Estimated by a model fitted to DFT

Formula; Functional; Remark; Work of separation [J/m²]
Pm-3m HfRu(111) on Fm-3m Cu(100); ML-predicted r²SCAN+rVV10; -; 3.59
WB2(0001) [P63/mmc]/Au(111) [Fm-3m] stack; ML-predicted r²SCAN+rVV10; -; 4.23
SrSe(100) [Fm-3m]/PbSe(110) [Fm-3m] stack; ML-predicted r²SCAN+rVV10; -; 0.45
ZnAl2Te4(100) [I-4]/CuGaO2(01-12) [R-3m] stack; ML-predicted r²SCAN+rVV10; -; 0.3
CoAl(110)–diamond-type C(111) interface; ML-predicted r²SCAN+rVV10; this method failed its lab check; 1.76
Tl(0001)–WO3(001) interface; ML-predicted r²SCAN+rVV10; this method failed a lab check: a work of adhesion's change between two substrates; 0.67
Mn2Au(103) [I4/mmm]/Mo(110) [Im-3m] stack; ML-predicted r²SCAN+rVV10; -; 4.07
NbSi2(10-10) [P6222]/Ta3B2(100) [P4/mbm] stack; ML-predicted r²SCAN+rVV10; -; 5.08
ZrTe(10-10) [P-6m2]/NbIr(110) [P4/mmm] stack; ML-predicted r²SCAN+rVV10; -; 2.2
Au(110) [Fm-3m]/Be(0001) [P63/mmc] stack; ML-predicted r²SCAN+rVV10; -; 2.72
PdSb2(100) [Pa-3]/NbC(100) [Fm-3m] stack; ML-predicted r²SCAN+rVV10; -; 1.14
Nb3S4(10-10) [P63/m]/NbC(100) [Fm-3m] stack; ML-predicted r²SCAN+rVV10; -; 1.76
LaSe(100) [Fm-3m]/TiRe(110) [Pm-3m] stack; ML-predicted r²SCAN+rVV10; -; 2.33
TiSi(210) [Pnma]/CoSi(100) [P213] stack; ML-predicted r²SCAN+rVV10; -; 3.08
Co(0001)–Y2Si2O7(111) interface; ML-predicted r²SCAN+rVV10; this method failed a lab check: a work of adhesion's change between two substrates; 0.89
Ru(10-10) [P63/mmc]/Ta2Si(101) [I4/mcm] stack; ML-predicted r²SCAN+rVV10; -; 5.22